Machine-learning estimates, not calculations

ML-estimated HSE06 run on monoclinic HfO2, single As atom replacing Hf paired with Mg on the Hf sublattice at nearest-neighbour distance (remark: shallow levels aren't counted) finished: charge transition level (-3/-5) below the conduction band minimum = 0.41 eV